Every entry in this file is a machine-learned estimate of what the listed functional would return, not a calculated or measured result. Some random noise has been added.

The ML-estimated r²SCAN value of the segregation energy per atom (most stable interface position minus a position inside the semiconductor) for an interface between PtIn2 (relaxed from COD 9009697) and Si(111) containing the zinc-on-Si substitution (remark: an idealized interface) is about -2.2 eV.
The value we adopt for the ML-estimated HSE binding energy E_b for neutral pair from neutral constituents (isolated defects minus complex) of the Bi–Cd complex (Bi(O)–Cd(Al)) in alpha-Al2O3 (R-3c) is 2.5 eV.
Evaluating the association energy (neutral defects, isolated defects minus complex) for the Cr_i–Ba_La complex in A-lanthana with ML-estimated HSE gives 4.3 eV.
The predicted segregation energy per atom (most stable interface position minus a position inside the semiconductor) for interstitial sodium at the interface that SiGe(001) forms with Pd3Sn (remark: an idealized interface), using ML-estimated r²SCAN, is about -1.0 eV.
Method: ML-estimated HSE; property: binding energy (positive if they attract) (between neutral defects); structure: the Zn-B pair (Znᵢ–B(Ge)) in diamond-cubic germanium; value: 1.15 eV.
What does ML-estimated HSE give for the pairing energy (neutral defects, isolated defects minus complex) of Bi on In's site next to interstitial O in InGaZnO4 (P2/m, an ordered alloy)? about 1.3 eV.
The ML-estimated HSE result for the binding energy (drop in energy from two distant neutral defects to one neutral pair) of one chromium atom adsorbed on the sheet directly beside one fluorine atom in place of a host Se atom in 1L-MoSe2 is 1.3 eV.
For the hydrogen interstitial added to a single Zn2V defect in diamond cubic Si (Fd-3m), the incremental binding energy (separate cluster and interstitial minus the combined complex, all neutral) at the ML-estimated HSE level of theory is 2.4 eV.
The entry for Au(001) on VN(110) (rock salt structure) with 11.3 atoms of manganese per square nanometre between them (remark: this method has passed no lab check, and failed one on pairs that react) records the ML-estimated r²SCAN+rVV10 separation energy per unit area (after relaxation, impurity kept on the side that minimizes the energy) as 4.0 J/m^2.
Our ML-estimated r²SCAN estimate of the energy of segregation (dopant at the optimal interface site minus dopant in the semiconductor) for an interstitial zirconium atom placed at the AuSn-on-Si(110) interface (remark: an idealized interface) is -2.7 eV.
The ML-estimated HSE value of the interstitial binding energy (relative to the existing neutral cluster and a distant neutral interstitial, positive if bound) for the vacancy-dopant cluster Te4V in diamond cubic silicon (Fd-3m, cubic) after capturing an interstitial chlorine atom is 0.4 eV.
The ML-estimated r²SCAN functional places the segregation energy (best interface site versus semiconductor bulk, negative values favour pile-up) for interstitial chlorine sitting between the amorphous Y0.8Ta0.2O1.7 film and the SiGe3(001) surface (remark: an idealized interface; a learned potential made the glass) at -3.8 eV.
Note on H on O's site next to interstitial Cu in alpha-quartz GeO2 (P3121): E_bind for neutral pair from neutral constituents (energy released on pairing) with ML-estimated HSE is 1.63 eV.
We report the ML-estimated HSE binding energy (positive if they attract) (between neutral defects) for Sn on a lattice site next to an interstitial vanadium atom in Si-I as 0.37 eV.
In the ML-estimated HSE description of Si on Te's site next to interstitial H in zinc-blende CdTe (F-43m), the association energy for neutral pair from neutral constituents (positive if bound) is about 2.21 eV.
